Estimates for ideal, clean interfaces

Fd-3m LaRh2(110) on Fd-3m La2Hf2O7(110) by surrogate r²SCAN+rVV10 (remark: this method failed a lab check: work of separation) -> work of separation 1.3 J/m²
Au (111)/Bi2Ir2O7 (111) by surrogate r²SCAN+rVV10 -> work of separation 1.39 J/m²
PtGe2 (110)/Mg3Sb2 (10-11) by surrogate r²SCAN+rVV10 (remark: this method failed a lab check: work of separation) -> work of separation 0.85 J/m²
TbMg (110)/LaMg2 (110) by surrogate r²SCAN+rVV10 -> work of separation 1.49 J/m²
W2C (010)/Cu3Au (110) by surrogate r²SCAN+rVV10 -> work of separation 3.64 J/m²
Ta(110) on InTaO4(010) (wolframite structure) by surrogate r²SCAN+rVV10 (remark: this method failed a lab check: a work of adhesion's change between two substrates) -> work of separation 3 J/m²
Ru (0001)/FeSe2 (010) by surrogate r²SCAN+rVV10 (remark: this method failed a lab check: work of separation) -> work of separation 2.49 J/m²
Pmmn Cu3Al(100) on Pnma Ca2SiO4(110) by surrogate r²SCAN+rVV10 (remark: this method failed a lab check: work of separation) -> work of separation 0.64 J/m²
ScGe2 (001)/ScRh3 (100) by surrogate r²SCAN+rVV10 -> work of separation 4.6 J/m²
TiAl3 (101)/Ag (100) by surrogate r²SCAN+rVV10 -> work of separation 2.4 J/m²
Imma BaAg2(121) on Fd-3m LaMg2(100) by surrogate r²SCAN+rVV10 -> work of separation 1.36 J/m²
NbAs (001)/Zr3AlN (001) by surrogate r²SCAN+rVV10 -> work of separation 3.68 J/m²
I4/mcm Ta2Si(112) on R-3m Ba3V2O8(0001) by surrogate r²SCAN+rVV10 (remark: this method failed a lab check: work of separation) -> work of separation 1.08 J/m²
Ir (111) bonded to Ti-terminated Ti2AlC (0001) (211 MAX type) by surrogate r²SCAN+rVV10 (remark: this method has passed no lab check, and failed one on pairs that react) -> work of separation 6.23 J/m²
Nb2O5 (100)/RbO (011) by surrogate r²SCAN+rVV10 -> work of separation 0.55 J/m²
LaPb3 (111)/AlB2-type YSi2 (11-20) by surrogate r²SCAN+rVV10 -> work of separation 1.27 J/m²
AlB2 (10-11)/In (101) by surrogate r²SCAN+rVV10 -> work of separation 1.26 J/m²
ZrSi2 (010)/Bi2Ru2O7 (100) by surrogate r²SCAN+rVV10 -> work of separation 3.58 J/m²
Pm-3m TiTc(110) on P4/mmm FePt(001) by surrogate r²SCAN+rVV10 -> work of separation 5.06 J/m²
ThSe (100)/LaAsTe (101) by surrogate r²SCAN+rVV10 (remark: this method failed a lab check: work of separation) -> work of separation 0.89 J/m²
Ta (110)/CaAgP (10-10) by surrogate r²SCAN+rVV10 (remark: this method failed a lab check: work of separation) -> work of separation 3.13 J/m²
YH2 (110)/CuGaS2 (110) by surrogate r²SCAN+rVV10 (remark: this method failed a lab check: work of separation) -> work of separation 1.8 J/m²
TaB (001)/SrSb2O6 (10-11) by surrogate r²SCAN+rVV10 (remark: this method failed a lab check: work of separation) -> work of separation 3.03 J/m²
Re (10-10)/HfSiS (001) by surrogate r²SCAN+rVV10 -> work of separation 1.95 J/m²
Pa (101)/ThOS (001) by surrogate r²SCAN+rVV10 (remark: this method failed a lab check: work of separation) -> work of separation 1.9 J/m²
YbSi2 (11-20)/Rb2TeCl6 (100) by surrogate r²SCAN+rVV10 (remark: this method failed a lab check: work of separation) -> work of separation 0.33 J/m²
AgCl (100)/In4Sn3O12 (001) by surrogate r²SCAN+rVV10 -> work of separation 0.92 J/m²
bcc W (110)/KCl (100) by surrogate r²SCAN+rVV10 (remark: this method failed a lab check: work of separation) -> work of separation 0.34 J/m²
LuIr2 (111)/TbTe (100) by surrogate r²SCAN+rVV10 -> work of separation 2.28 J/m²
Al (100)/YPd3 (111) by surrogate r²SCAN+rVV10 -> work of separation 3.17 J/m²
Pnma NiGe(011) on P4/mmm FePt(001) by surrogate r²SCAN+rVV10 -> work of separation 3.05 J/m²
Ti3AlC2 (0001)/ZrRh3 (111) by surrogate r²SCAN+rVV10 -> work of separation 4.72 J/m²